Learned estimates of DFT results for materials that may not exist.

Q: What does ML-r2SCAN give for Ti4TlN2 (space group P63/mmc)?
A: The modulus of rigidity (G) is 97 GPa.